According to ML-r2SCAN+rVV10, Eu1 Se1 Sr1 Te1 [R3m, #160] has a daylight through a 10 nm film of 84 %.